# Estimates from a network trained on simulations (not first-principles results)

the Al0.125In0.875P/In0.9375Ga0.0625As0.5Sb0.5 heterojunction on InAs(001) was studied in ML-HSE06+SOC (remark: this method failed a lab check), where its ΔEv (In0.875Al0.125P relative to In0.9375Ga0.0625As0.5Sb0.5) equals -0.76 eV.

Within ML-HSE06+SOC, the GaSb0.3125P0.6875/Ge heterojunction on GaP(001) (remark: this method failed a lab check) is found to have a ΔEv (GaP0.6875Sb0.3125 relative to Ge) of -0.35 eV.